Estimates from a network trained on simulations for possibly hypothetical materials (not calculations)

Formula; Space group; System; Theory; Remark; Result
BL CoCl2; -; -; ML-r2SCAN+rVV10; this method failed a lab check; W_sep 0.21 J/m²
Si/a-Y0.8Mg0.2O1.4 interface; -; -; ML-r2SCAN with hybrid band edges, after melting in r2SCAN; this method failed a lab check; conduction band offset (Y0.8Mg0.2O1.4 relative to Si) 1.7 eV
orthorhombic Y2Pd2Ag; Fdd2; neutral palladium vacancy, Pd-rich; ML-r2SCAN; -; E_form 1.9 eV
monoclinic Sc2Si2O7 (scandium disilicate); C2/m; -; ML-PBE0; -; high-frequency dielectric constant 3.1